Estimates, from a fitted model

# ML-estimated volume per atom [Å³/atom]; ML-estimated rigidity [GPa]; ML-estimated formation enthalpy [eV atom⁻¹]
Cs4KSnAs3 39.6 7.2 -0.58
RbSmNb4S12 23.1 21.8 -1.26
RuC4NF10 13.65 6.7 -1.45
Sr3Ti2 36.8 10.0 0.09
AsSiHO3 13.69 16.5 -1.86
Na3Ag2OsO6 13.00 24.2 -1.19
Li5Ni3As3 14.01 30.2 -0.58
NdMnB4 10.37 157 -0.58
Tb2Al 26.2 28.5 -0.38
P2Sc15 22.9 38.5 -0.51
Ba2SmSb0.85As0.15O6 15.30 74 -2.99
TlCrHg6P2 23.0 12.7 0.00
Nb2.32SiN0.68 14.11 128 -0.87
CoTe3Se10 26.2 14.6 -0.08
cubic LaNi4As12 (Im-3) 17.72 63 -0.39
CsAu3 (P21/m) 27.1 12.1 -0.23
Y2FeSb2H2O6 14.14 32.7 -2.14
NaPAu3 19.52 17.9 -0.25
Be2CaH20N2O6F8 8.66 13.2 -1.60
Rb2BaNiF6 16.66 26.4 -3.12
Cu8.06Rh0.0359Pd1.7581Sn3.146 14.37 42.4 -0.19
SnC2N2O2 15.67 10.0 -0.51
Rb2Mo3SeO13 15.71 18.2 -1.83
ZrCu3 14.33 43.4 -0.17
Li2GaSi3HO9 11.41 39.7 -2.70
Mg0.8Yb0.2B7 8.26 152 -0.25
hexagonal ScSiF (P-6m2) 15.02 57 -2.24
NaReCl4O2 23.4 6.5 -1.26
Zr2Cu3 16.05 41.0 -0.15
P2MgSn 24.7 28.4 -0.42
Ag5B6Se6 17.35 24.4 -0.07
SmH6S2LiO9 10.66 15.7 -1.69